Estimated by a model fitted to DFT

| Formula | Method | Ideal work of separation (W_sep) [J m⁻²] |
|---|---|---|
| R-3m LiPb(10-11) on I41md NbAs(001) | surrogate r2SCAN+rVV10 | 2.74 |